Approximate values: calculated results with some random noise added.

Within approximate r²SCAN+rVV10, the ideal work of separation for fluorite-type DyH2(110) grown on cubic FeS2(100) (remark: this method failed a lab check: work of separation) comes to about 2.53 J/m².
As for P42/nmc HfO2(001) on F-43m GaP(100), the ideal work of separation with approximate r²SCAN+rVV10 comes out at 0.8 J/m².
Property: ideal work of separation; system: Pd(001) deposited on BeAl2O4(101) (remark: this method failed a lab check: a work of adhesion's change between two substrates); approximate r²SCAN+rVV10 value: about 1.03 J/m².
The value we adopt for the approximate r²SCAN+rVV10 ideal work of separation of fcc Pb(111) grown on tetragonal TiAlN2(001) [rock salt (100)] is 1.50 J/m².
What does approximate r²SCAN+rVV10 give for the ideal work of separation of cubic SrS(100) grown on zircon-type TaBO4(110)? about 0.58 J/m².
The approximate r²SCAN+rVV10 value of the ideal work of separation for Pnma SnSe(100) on P42/nmc HfO2(100) is 1.11 J/m².
For the ideal work of separation of body-centered tetragonal In(101) grown on cubic CdS(110) (remark: this method failed a lab check: work of separation), approximate r²SCAN+rVV10 yields about 0.70 J/m².
What does approximate r²SCAN+rVV10 give for the ideal work of separation of orthorhombic Zr3AlN(001) grown on tetragonal PdHg(101)? 2.7 J/m².
The approximate r²SCAN+rVV10 ideal work of separation for hexagonal WN(0001) grown on trigonal MgO2H2(0001) (remark: this method failed a lab check: work of separation) is about 0.5 J/m².
For orthorhombic Bi2GeO5(100) grown on pyroxene-type BiGaO3(001), the approximate r²SCAN+rVV10 ideal work of separation is 1.3 J/m².
Property: ideal work of separation; system: monoclinic Ta6S(001) grown on cubic C(110) (remark: this method failed a lab check: work of separation); approximate r²SCAN+rVV10 value: about 4.13 J/m².
The predicted ideal work of separation for fluorite-type NiSi2(110) grown on cubic V3Sb(100), using approximate r²SCAN+rVV10, is about 2.4 J/m².
